| crystal | space group | method | remark | result |
|---|---|---|---|---|
| Pd2GeSb(101) surface | Pmma | ML-RPBE | - | CH3 adsorption energy (RPBE) 0.90 eV |
| Al2CN | P-4m2 | ML-r2SCAN, from the Fermi surface | - | mean intraband plasma frequency 4.93 eV |
| 1L-arsenene in contact with lead(111) | - | ML-r2SCAN+rVV10 | - | ideal work of separation (unrelaxed) 0.41 J/m^2 |
| melt-quenched amorphous As17Te56Se27 | - | ML-r2SCAN+rVV10 | a learned potential made the glass | ρ 5.25 g/cm³ |
| LaPd3 on AlGaN2(0001) | - | ML-r2SCAN meta-GGA | - | γ_int 1.24 J/m^2 |
| ZrNbN(011) surface | Pnma | ML-r2SCAN+rVV10 | - | specific surface energy 2.63 J/m^2 |
| YN(001) surface | P4/nmm | ML-r2SCAN+rVV10 | - | specific surface energy 1.14 J/m^2 |
| Ca2NdTaO6 | P21 | ML-r2SCAN meta-GGA | - | effective hole mass 5.8 m_e |